Crystal; Symmetry; System; Theory; Remark; Result
Pm-3m SrZrO3(100) on R-3m KNdTe2(10-14); -; -; ML-r²SCAN+rVV10 with HSE06 band edges; 4f levels left out; valence offset (film less substrate) -2.80 eV
triclinic Al₇AsTe₁₆O₄₄; P1, No. 1; (101)-oriented surface; ML-DFT-r2SCAN; -; ionization potential 6.17 eV